| formula | space group | system | theory | remark | result |
|---|---|---|---|---|---|
| Ba₂V₂Se₇ | P1̄, triclinic | - | ML-r2SCAN | - | magnetic moment per atom 0.000 μ_B/atom |
| MgNiCu | Imma, orthorhombic | - | ML-r2SCAN | - | C33 188 GPa |
| Sr₂ScPt₄Sn₃ | P4̄m2, tetragonal | - | ML-r2SCAN | - | cohesive energy with SOC 4.65 eV/atom |
| O₄H₄Al₂Br₆N₂ | P2₁/c, monoclinic | - | ML-r2SCAN+rVV10 shifted to the HSE06 gap | - | refractive index at 589 nm 1.81 |
| LaAgSn₂ | P4/mmm, tetragonal | - | ML-r2SCAN | - | formation energy E_f calculated with spin–orbit coupling (SOC) -0.51 eV/atom |
| NaCr₂O₅(SbO₄) | P2₁2₁2₁, orthorhombic | Va_{Sb} defect | ML-DD-RSH-CAM | further charges may be stable | (1+/0) CTL below the CBM 2.78 eV |
| BaIn₂Cu₁₇Bi₄ | I4̄m2, tetragonal | - | ML-r2SCAN | - | negative ratio of transverse to axial strain 0.335 |
| Ti2RuPbO8 | P-1 | at 300 K | ML-r2SCAN | - | phonon frequency below which 90% of the heat is carried 276 1/cm |
| K₃Ca₂TlH₃F₅ | I4mm, tetragonal | - | ML-HSE06 | - | predicted smallest direct gap including spin–orbit coupling (SOC) 4.75 eV |
| PbCuO₃ | C2/c, monoclinic | - | ML-r2SCAN+U | - | density-of-states mass of conduction electrons 0.32 m0 |
| Li₅GaSe₄ | Pmmn, orthorhombic | - | ML-r2SCAN | - | crystal density 3.35 g/cc |
| NaLiBrCl | R3m, rhombohedral | - | ML-r2SCAN and r2SCAN+rVV10 | - | below-gap reflectance 0.0602 |
| NaIn | P3m1, trigonal | - | ML-r2SCAN | - | DOS at EF 0.135 per eV per atom |
| Ag3TaN3F | Pm-3m | - | ML-PBEsol | - | mean atomic volume 14.4 Å^3/atom |
| Ti₂AgGa | Pmma, orthorhombic | - | ML-r2SCAN | - | reflectance at a wavelength of 650 nm 55.6 % |
| CsLa₂KS₄ | Cmcm, orthorhombic | - | ML-r2SCAN+rVV10 | - | density-of-states mass of conduction electrons 1.00 m0 |
| TaNi₅B₂ | Immm, orthorhombic | - | ML-r2SCAN | - | reflectance at a wavelength of 450 nm 54.3 % |
| Y₆Ge₂RuS₁₄ | P3, trigonal | - | ML-r2SCAN shifted to the HSE06 gap | - | long-wavelength limit of the optical refractive index n∞ 2.63 |
| Y₂CoPdO₆ | P4/mnc, tetragonal | - | ML-r2SCAN+U | - | ab-plane hole mass 2.79 m0 |
| La₃Zn₃Ni₂ | C2/m, monoclinic | - | ML-r2SCAN | probably metallic, and in good metals electrons carry most of the heat | κL,min 0.494 W/mK |
| Sr₂GdO₃ | P3̄m1, trigonal | - | ML-r2SCAN | - | d ln M/d ln V 0.07 |
| Si9H7FO2S | P-1 | - | ML-r2SCAN+rVV10 | - | C44 8.7 GPa |
| aluminum orthovanadate | Pmmn, orthorhombic | - | ML-r2SCAN+U+rVV10 shifted to the HSE06 gap | - | long-wavelength limit of the optical refractive index n∞ 2.07 |
| Fd-3m MgCu2(110) on F-43m GaSb(110) | - | - | ML-r2SCAN+rVV10 | - | interfacial dipole -0.27 eV |
| Ti₇In₂Co₈CuIr₆ | Pmm2, orthorhombic | - | ML-r2SCAN | - | DOS at EF with SOC 0.320 per eV per atom |
| t-ZrO₂(100) grown on monoclinic ScNbO₄(110), fit 2 | - | - | ML-r2SCAN+rVV10 with HSE06 band edges | - | electron barrier from the substrate into the film 0.81 eV |
| Ti₂NiPdAl₂Mn₂ | P4̄m2, tetragonal | - | ML-r2SCAN | - | reflectance at a wavelength of 633 nm 52.9 % |
| ordered Y₂Ga₀.₅Al₀.₅ | P4/mmm, tetragonal | - | ML-r2SCAN | - | energy width ΔE of the hyperbolic window 0.000 eV |
| ZrCu₆Pd₂ | I4/mmm, tetragonal | - | ML-r2SCAN | - | interband contribution to ε2 at 5 eV 6.98 |
| CsCoZnF6 | P-1 | - | ML-r2SCAN | - | magnetic moment per atom 0.000 μ_B/atom |
| YPdCuGa2 | I-4m2 | - | ML-r2SCAN | - | negative ratio of transverse to axial strain 0.382 |
| CaCuPd₂F₈ | P2₁/m, monoclinic | - | ML-HSE06 | - | electronic contribution to the polarizability 15.2 Å³ per formula unit |